All values below are estimates from a machine-learned model of what the named method would give, not calculations or measurements. Some random noise has been added.

With exchange and correlation described by estimated r2SCAN meta-GGA, the segregation energy (best interface site versus semiconductor bulk, negative values favour pile-up) for an interstitial Al atom sitting between the Ca5Ge3 film and the SiGe(001) surface (remark: an idealized interface) is -1.59 eV.
Our estimated HSE06 hybrid DFT estimate of the pair binding energy for neutral pair from neutral constituents (isolated defects minus complex) for the Pd_i-Vac_B associate in zinc blende BAs is about 4.67 eV.
The binding energy E_b (> 0 is attractive) for neutral defects for Pd on Si's site next to Y on Si's site in diamond cubic Si (Fd-3m), according to estimated HSE06 hybrid DFT, is 2.2 eV.
At the estimated r2SCAN meta-GGA level, the segregation energy per atom (most stable interface position minus a position inside the semiconductor) for an extra Nb atom between lattice sites at the Si(110) face beneath a layer of Er (hcp) (remark: an idealized interface) is -2.82 eV.
Estimated r2SCAN meta-GGA solute segregation energy (energy with the dopant at its preferred interface site less that with it in the semiconductor) for an interface between PtGa2 and Ge(111) containing one C atom in place of a host Ge atom (remark: an idealized interface): about 0.69 eV.
[estimated HSE06 hybrid DFT] The association energy for neutral defects (energy cost of separating the pair) for F on O's site next to Te on O's site in alpha-quartz GeO2 (P3121) is 0.1 eV.
The entry for B at a site normally held by Si at the interface of Ti2In5 (relaxed from COD 7222709) on Si(111) (remark: an idealized interface) records the estimated r2SCAN meta-GGA interfacial dopant segregation energy as -1.2 eV.
